We used a machine-learned model to estimate what the named method would give for every value below; these are not calculations or measurements. Some random noise has been added.

The entry for one Co atom in an interstitial position bound to a monovacancy with two Sn substituted in its first shell in silicon (remark: all defects neutral) records the ML-HSE06 incremental interstitial binding energy as 2.6 eV.
Our ML-HSE06 estimate of the capture energy (drop in energy on adding one neutral interstitial to the neutral cluster) for a complex of one vacancy and one N on adjoining lattice sites in silicon after capturing Li at an interstitial site is about 1.9 eV.
Note on a defect pair in silicon with the Mn interstitial next to a single Hf atom replacing Si (remark: all defects neutral): defect-pair binding energy with ML-HSE06 is 1.52 eV.
Entry for the 1NN complex of substitutional P on the Ge site with Cd occupying one Ge site in SiGe, ordered as zinc blende (the real alloy is random): ML-HSE06 pair binding energy (energy of the isolated neutral defects minus that of the neutral pair) = about 1.34 eV.
The value we adopt for the ML-HSE06 pairing energy (isolated neutral defects minus neutral pair, positive if bound) of S occupying one Si site in the first coordination shell of S at a site normally held by Si in SiGe (F-43m) is about 1.04 eV.
Using ML-HSE06, we find that the neutral-state binding energy for germanium with a single N interstitial sitting right next to one Ba atom in place of a host Ge atom is about 2.1 eV.
The ML-HSE06 result for the pairing energy (isolated neutral defects minus neutral pair, positive if bound) of Ge with an extra vanadium atom between lattice sites sitting right next to the Al-on-Ge substitution is about 1.17 eV.
For a system consisting of a single Cu atom replacing Ge and the W-on-Si substitution on neighbouring sites in SiGe, the ML-HSE06 neutral complex binding energy is 1.2 eV.
ML-HSE06 predicts the neutral-state binding energy for the nearest-neighbour pair of Nb on a host lattice site and interstitial Ru in germanium to be about 2.2 eV.
The short answer is that the ML-HSE06 defect-pair binding energy (all species neutral, positive for attraction) for the nearest-neighbour pair of the Mn interstitial and a substitutional Cu atom in Si is 2.3 eV.
